Rough figures, taken from calculations and perturbed at random

crystal  space group  case  theory  transition level ε(+1/0) measured from the VBM [eV]
monoclinic HfO2  P21/c  In on Hf's site next to interstitial Li  approximate HSE  0.31